Rough figures, taken from calculations and perturbed at random

{"compound": "HfO2", "space_group": "Pca21", "system": "nearest-neighbor pair of an Y atom occupying a Hf site and Ti substituting for Hf", "method": "approximate HSE06", "ε(-1/-2) referenced to the valence band edge [eV]": 4.19}
{"compound": "wurtzite GaN", "space_group": "P63mc", "system": "Mn_Ga substitutional defect next to the F_i defect", "method": "approximate HSE06", "remark": "Mn_Ga–F_i can rearrange into a lower defect; F_i can rearrange into a lower defect", "binding energy (positive if they attract) (Mn_Ga(+1) + F_i(+1) → Mn_Ga–F_i(+2)) [eV]": 0.5}